Task: estimate the ML-r²SCAN result for a neutral vacancy on the O sublattice (V_O) in La2MgPbO6 (P2_1/c) (O-rich).
Answer: E_form 2.93 eV

Q: What does ML-r²SCAN+U give for a neutral vacancy on the Ge sublattice (V_Ge) in Mo2GeO4 (Pnma) (Ge-rich)?
A: The E_form is 1.55 eV.

Task: estimate the ML-r²SCAN+rVV10 result for a neutral vacancy on the Se sublattice (V_Se) in Al2Zn4GeSe8S (Cc) (Se-rich).
Answer: E_form 2.28 eV

Q: What does ML-r²SCAN give for a neutral vacancy on the Ru sublattice (V_Ru) in Ta3CoRu2 (Cmmm) (Ru-rich)?
A: The E_form is 2.17 eV.

Q: What does ML-r²SCAN give for a neutral vacancy on the O sublattice (V_O) in PbRuO3 (Pnma) (O-rich)?
A: The E_form is 3.10 eV.

Q: What does ML-r²SCAN give for a neutral vacancy on the N sublattice (V_N) in Zr6NbN8 (Cmmm) (N-rich)?
A: The E_form is 3.09 eV.

Q: What does ML-r²SCAN give for a neutral vacancy on the Zn sublattice (V_Zn) in ZnGaO2 (R-3m) (Zn-rich)?
A: The E_form is 0.21 eV.

Task: estimate the ML-r²SCAN+rVV10 result for a neutral vacancy on the Ag sublattice (V_Ag) in AgInSeS (Cc) (Ag-rich).
Answer: E_form 0.80 eV

Q: What does ML-r²SCAN+rVV10 give for a neutral vacancy on the S sublattice (V_S) in H2SbS2 (C2/m) (S-rich)?
A: The E_form is 0.81 eV.

Task: estimate the ML-r²SCAN result for a neutral vacancy on the Be sublattice (V_Be) in Be2ScNbO6 (Fm-3m) (Be-rich).
Answer: E_form 7.40 eV

Task: estimate the ML-r²SCAN result for a neutral vacancy on the In sublattice (V_In) in Mg2InRh (Cmcm) (In-rich).
Answer: E_form 1.61 eV

Task: estimate the ML-r²SCAN result for a neutral vacancy on the O sublattice (V_O) in Ca2Ru3O8 (I4_1md) (O-rich).
Answer: E_form 3.34 eV

Task: estimate the ML-r²SCAN result for a neutral vacancy on the N sublattice (V_N) in H4MgZr3N6 (R-3m) (N-rich).
Answer: E_form 2.08 eV

Q: What does ML-r²SCAN+U give for a neutral vacancy on the O sublattice (V_O) in Co3NiSb8O24 (Pmna) (O-rich)?
A: The E_form is 3.32 eV.

Q: What does ML-r²SCAN+rVV10 give for a neutral O vacancy in CaLaGeFeO6 (Pc) (O-rich)?
A: The E_form is 4.67 eV.

Q: What does ML-r²SCAN+rVV10 give for a neutral vacancy on the Br sublattice (V_Br) in Rb7Sn2IBr10 (P-3m1) (Br-rich)?
A: The E_form is 3.42 eV.

Task: estimate the ML-r²SCAN result for a neutral vacancy on the O sublattice (V_O) in Ti3Ni2O7 (Cmcm) (O-rich).
Answer: E_form 4.88 eV

Task: estimate the ML-r²SCAN result for a neutral vacancy on the Ga sublattice (V_Ga) in Zn3GaAlSe6 (R3) (Ga-rich).
Answer: E_form 4.02 eV

Task: estimate the ML-r²SCAN result for a neutral vacancy on the O sublattice (V_O) in Ca2HfP4O14 (P2_1) (O-rich).
Answer: E_form 4.27 eV

Task: estimate the ML-r²SCANh result for a neutral vacancy on the N sublattice (V_N) in LaAl4C3N (P3) (N-rich).
Answer: E_form 4.03 eV

Task: estimate the ML-r²SCAN result for a neutral vacancy on the N sublattice (V_N) in ZrTa2N3 (P6_3/mcm) (N-rich).
Answer: E_form 2.78 eV

Q: What does ML-r²SCAN give for a neutral vacancy on the Ge sublattice (V_Ge) in Hf3GeSi2 (P6_3/mmc) (Ge-rich)?
A: The E_form is 2.11 eV.

Task: estimate the ML-r²SCAN result for a neutral vacancy on the Ge sublattice (V_Ge) in CaAu2Ge2 (I4/mmm) (Ge-rich).
Answer: E_form 0.63 eV

Q: What does ML-r²SCAN+rVV10 give for a neutral Mg vacancy in Bi3Se2Mg (P-3m1) (Mg-rich)?
A: The E_form is 2.04 eV.